Estimates for ideal, clean interfaces

When Pm-3m YbPd(110) on Pm-3n Mo3Si(100) is calculated with ML-predicted r2SCAN+rVV10, the work of separation is 3.13 J/m².

When MnPt (001) (P4/mmm) on CaIn2P2 (0001) (P63/mmc) is calculated with ML-predicted r2SCAN+rVV10 (remark: this method failed a lab check: work of separation), the work of separation is 2.28 J/m².

When InP (111)B (F-43m) on KLaTe2 (0001) (R-3m) is calculated with ML-predicted r2SCAN+rVV10, the work of separation is 0.45 J/m².

When PrPt2 (100) (Fd-3m) on NdSF (001) (P4/nmm) is calculated with ML-predicted r2SCAN+rVV10 (remark: this method failed a lab check: work of separation), the work of separation is 1.67 J/m².

When CuAu (001) (P4/mmm) on Y2C3 (100) (I-43d) is calculated with ML-predicted r2SCAN+rVV10, the work of separation is 2.59 J/m².

We ran ML-predicted r2SCAN+rVV10 on LiOH (001) (P4/nmm) on Ca3Ti2O7 (100) (Cmc21) and found that its work of separation is 0.78 J/m².

We ran ML-predicted r2SCAN+rVV10 on CoSn2 (101) (I4/mcm) on TiGe2 (111) (Fddd) and found that its work of separation is 1.83 J/m².

We ran ML-predicted r2SCAN+rVV10 on SrZrO3 (010) (Pnma) on Rb2O (111) (Fm-3m) and found that its work of separation is 1.32 J/m².